Estimates for ideal, clean interfaces

At the ML-estimated r2SCAN+rVV10 level, C2/m In₂Ge₂O₇(110) covered by Cmcm TiSi₂(021) (remark: this method failed a lab check: work of separation) shows a work of separation of 1.7 J/m².
At the ML-estimated r2SCAN+rVV10 level, P2₁3 RuSi(100) covered by I4/mcm Zr₂Si(211) (remark: this method failed a lab check: work of separation) shows a work of separation of 4.1 J/m².
At the ML-estimated r2SCAN+rVV10 level, R3̄m SnSb₂Te₄(0001) covered by Fm3̄m SrO(100) shows a work of separation of 0.4 J/m².
At the ML-estimated r2SCAN+rVV10 level, Pm3̄m RuAl(100) covered by Pmmn Ag₃Sn(100) shows a work of separation of 3.5 J/m².
According to ML-estimated r2SCAN+rVV10, P63/mmc Zr3Al3C5(0001) on Pnma HfSi(001) has a work of separation of 2.3 J/m².
According to ML-estimated r2SCAN+rVV10, Fm-3m GdSb(100) on Fm-3m Ni(111) has a work of separation of 2.6 J/m².
According to ML-estimated r2SCAN+rVV10, P6₃/mmc InGaO₃(0001) covered by Cmcm ZrSi(001) (remark: this method failed a lab check: work of separation) has a work of separation of 1.8 J/m².
According to ML-estimated r2SCAN+rVV10, Fm-3m Ir(110) on P-3m1 Nd2O2Se(01-11) (remark: this method failed a lab check: work of separation) has a work of separation of 2 J/m².
According to ML-estimated r2SCAN+rVV10, P42/mnm MoO2(101) on P63/mmc NiAs(10-10) has a work of separation of 1.5 J/m².
At the ML-estimated r2SCAN+rVV10 level, P-3m1 BaMg2As2(0001) on I4/mmm Ba2ZnN2(101) shows a work of separation of 0.9 J/m².
According to ML-estimated r2SCAN+rVV10, P63/mmc Ti2InN(0001) on P63/mcm Zr5Al3C(0001) has a work of separation of 3.9 J/m².
According to ML-estimated r2SCAN+rVV10, Ta(110)/HfGeO₄(112) (scheelite type) (remark: this method failed a lab check: a work of adhesion's change between two substrates) has a work of separation of 3.1 J/m².
At the ML-estimated r2SCAN+rVV10 level, Immm Na₂PtO₂(010) covered by Fm3̄m Ag(100) (remark: this method failed a lab check: work of separation) shows a work of separation of 1.1 J/m².
At the ML-estimated r2SCAN+rVV10 level, P-3m1 TiTe2(0001) on P63/mmc TlInS2(0001) (remark: this method failed a lab check: work of separation) shows a work of separation of 0.3 J/m².
According to ML-estimated r2SCAN+rVV10, Pnnm PtO2(010) on I-42d ZnSiAs2(110) has a work of separation of 2.1 J/m².
At the ML-estimated r2SCAN+rVV10 level, Pm3̄m MgAg(100) covered by P6̄m2 TaN(101̄0) shows a work of separation of 2.2 J/m².